Within ML-r2SCAN, TbAlNi (Cmcm, No. 63) is found to have a C12 of 67 GPa.
Within ML-r2SCAN, Sc3In2Au3 (Immm, No. 71) is found to have a C12 of 81 GPa.
La3Rh4Si4 (Immm, No. 71) was studied in ML-r2SCAN, where its C12 equals 96 GPa.
ZnSiNiF8 (C2/m) was studied in ML-r²SCAN+rVV10, where its C12 equals 38 GPa.
PtTe2O5 (C2/c) was studied in ML-r²SCAN+rVV10, where its C12 equals 23 GPa.
Within ML-r²SCAN+rVV10, ZnRh2SnO6 (Pca21) is found to have a C12 of 154 GPa.
Ba2HoGaSn6 (P4/mmm, No. 123) was studied in ML-r2SCAN, where its C12 equals 33 GPa.
Within ML-r²SCAN+rVV10, Sr3NbAs3O (Pnma) is found to have a C12 of 30 GPa.
BaSr2Au (Cmcm, No. 63) was studied in ML-r²SCAN+rVV10, where its C12 equals 13 GPa.
Within ML-r²SCAN+rVV10, La3AuSiS7 (P63, No. 173) is found to have a C12 of 44 GPa.
Within ML-r2SCAN, PrTa18Si2Ni3 (Cccm) is found to have a C12 of 129 GPa.
Au2MgSn (Fm-3m) was studied in ML-r2SCAN, where its C12 equals 93 GPa.